# A fitted model's guesses for known or invented materials

We ran ML-r²SCAN with HSE06 band edges on a substitutional Mn impurity at the Dy site in bixbyite dysprosium oxide (remark: further charges may be stable; 4f levels left out) and found that its donor ionization energy (0/+) is 3.76 eV.
We ran ML-HSE06 hybrid DFT on a substitutional N impurity at the O site in ordered Mg0.75Cd0.25O (Cm, #8) (remark: further charges may be stable) and found that its donor ionization energy (0/+) is 2.55 eV.
When a substitutional La impurity at the Ca site in calcium copper zinc arsenide Ca3Cu2Zn2As4 (P-3m1, #164) is calculated with ML-r²SCAN with HSE06 band edges (remark: further charges may be stable), the donor ionization energy (0/+) is 0.10 eV.
When a substitutional vanadium impurity at the Zr site in barium zirconium nitride BaZrN2 (P4/nmm, #129) is calculated with ML-r²SCAN with HSE06 band edges (remark: further charges may be stable), the donor ionization energy (0/+) is 0.72 eV.
When a substitutional Ni impurity at the Cu site in Cu2Ga2Se3S (C2, #5) is calculated with ML-HSE06 hybrid DFT (remark: further charges may be stable), the donor ionization energy (0/+) is 0.94 eV.
When a substitutional Sn impurity at the In site in indium gallium phosphide InGa2P3 (Cc, #9) is calculated with ML-HSE06 hybrid DFT (remark: further charges may be stable), the donor ionization energy (0/+) is 0.04 eV.
We ran ML-HSE06 hybrid DFT on Te on Ge's site in Cu2CdGeSe2S2 (C2) (remark: further charges may be stable) and found that its donor ionization energy (0/+) is 0.56 eV.
When a substitutional Te impurity at the Sb site in hafnium palladium silver antimonide Hf2Pd2AgSb (I-42d, #122) is calculated with ML-HSE06 hybrid DFT (remark: further charges may be stable), the donor ionization energy (0/+) is 0.05 eV.